About these data: all values are estimated by a machine-learned model of the named method and are neither calculated nor measured. Some random noise has been added.

Result for a vacancy of Ti next to Ba on Ti's site in anatase TiO2 (I41/amd), ML-estimated HSE06 level, binding energy (neutral defects, energy released on pairing): about 1.4 eV.
Estimated association energy (neutral defects, positive if bound) for an oxygen vacancy defect paired with a cobalt-on-hafnium substitution in zircon-type HfSiO4 (ML-estimated HSE06): about 4.1 eV.
With exchange and correlation described by ML-estimated HSE06, the binding energy of the complex (neutral pair from neutral constituents, isolated defects minus complex) for the W_i-Cu_i associate in cubic boron arsenide (F-43m) is 0.7 eV.
In ML-estimated HSE06, the binding energy (> 0 is attractive) for neutral defects associated with a nearest-neighbor C$_{O}$–Na$_{i}$ pair in rutile SnO$_{2}$ (P4$_{2}$/mnm) is about 1.5 eV.
If you need the association energy for neutral pair from neutral constituents (positive if bound) for N on Te's site next to interstitial Ni in zinc-blende CdTe (F-43m), ML-estimated HSE06 gives 1.69 eV.
We report the ML-estimated HSE06 complex binding energy (positive if bound) for neutral pair from neutral constituents for the Sc–Na complex (Scᵢ–Na_{Sn}) in cassiterite (stannic oxide) as about 7.9 eV.
We report the ML-estimated HSE06 pair binding energy (positive if bound) for neutral pair from neutral constituents for Li on Sn's site next to interstitial Co in alpha-SnO (P4/nmm) as 0.64 eV.
Using ML-estimated HSE06, we find that the binding energy of the complex (positive = bound) for neutral defects for a Fe–Ta defect pair (Fe_i–Ta_i) in beta-Ga2O3 is 0.8 eV.
